Estimates from a network trained on simulations for materials that may not exist (not calculations):

| Formula | Symmetry | System | Method | Remark | Result |
|---|---|---|---|---|---|
| ScTa4C4(20-1) surface | C2/m | - | ML-RPBE | - | adsorption energy of H by RPBE -0.63 eV |
| P6/mmm HfB2(0001) on P42/mnm GeO2(110) | - | - | ML-r2SCAN+rVV10 with HSE06 band edges | this method failed a lab check | electron barrier 0.13 eV |
| InGa2N3 | Cmc21 | Si dopant on a Ga site (Si_Ga) | ML-r2SCAN with HSE06 band edges | further charges may be stable | transition level above valence band (+1/0) 2.14 eV |
| ordered CuAlS1.5Se0.5 | C2 | Ni dopant on a S site (Ni_S) | ML-r2SCAN+rVV10 with HSE06 band edges | further charges may be stable | transition level above valence band (0/-1) 1.71 eV |
| strontium molybdate (112) (scheelite structure)/silver(001) interface | - | - | ML-r2SCAN+rVV10 | this method failed a lab check | work of separation 0.59 J/m² |
| In0.625Ga0.375As0.5625P0.4375–AlAsSb (Sb content 12.5%) heterointerface, coherently strained to (001)-oriented InP | - | - | ML-HSE06 + SOC | this method failed a lab check | hole barrier from the first layer into the second 0.10 eV |
| BiAl2Se4 | P4/nnc | N dopant on a Se site (N_Se) | ML-r2SCAN with HSE06 band edges | further charges may be stable | transition level above valence band (0/-1) 0.68 eV |
| SrSnAl6 | P4/mmm | - | ML-r²SCAN | - | formation energy -0.11 eV per atom |
| Ta3Ir4Al | P4/mmm | - | ML-r²SCAN | - | predicted band gap 0.00 eV |
| GaBO3 | Imm2 | - | ML-r2SCAN+rVV10 | without LO-TO splitting | highest zone-center phonon frequency 1291 cm⁻¹ |
| Cu(OH)Cl | Pmna | - | ML-HSE | - | predicted band gap 3.29 eV |
| SrGaTaO5 | C2/c | Mo dopant on a Ta site (Mo_Ta) | ML-r2SCAN with HSE06 band edges | further charges may be stable | transition level above valence band (0/-1) 4.07 eV |
| Pu2V4S5O5 | P3m1 | - | ML-HSE | - | predicted band gap 0.54 eV |
| Al on amorphous SiO2 | - | - | ML-r²SCAN | a learned potential made the glass | unrelaxed work of separation 0.86 J/m² |
| AgCo3Ru4O12 | Im-3 | (301) surface | ML-r²SCAN | - | surface energy 1.54 J/m² |
| KInV2O7 | P21/c | (001) surface, from the bulk band edges | ML-HSE | - | ionization potential 8.43 eV |